Estimates from a network trained on simulations for known or invented materials

compound; symmetry; theory; interband imaginary permittivity ε″ at 5 eV
Mg₂Sc₂Sb (magnesium scandium antimonide); P4/mbm; ML-DFT-r2SCAN; 8.2
intermetallic BaAg₃Al₂; P6̄m2; ML-DFT-r2SCAN; 4.3
La₃Rh₇Se₂ (lanthanum rhodium selenide); R3̄m; ML-DFT-r2SCAN; 9
YPdBC; Pmm2; ML-DFT-r2SCAN; 6.0
intermetallic Y₃Sn; Pm3̄n; ML-DFT-r2SCAN; 7.3
La₆GeAs₂Cu₃; C2/m; ML-r²SCAN+rVV10; 8.0
Ca2InC; Cmcm; ML-DFT-r2SCAN; 4.4
Ge₂Nb₃As; Cmmm; ML-DFT-r2SCAN; 13
Y₁₅Zr₁₀Sc₄In₅Sn₆; R3̄m; ML-DFT-r2SCAN; 7.5
La₂Pd₃AuSi₄ (lanthanum palladium gold silicide); P4̄m2; ML-DFT-r2SCAN; 8.2
Sc2Co5ZnB2; P4/mbm; ML-DFT-r2SCAN; 10
Dy₈BeAg₃B₈Rh₂₀; Pccm; ML-DFT-r2SCAN; 9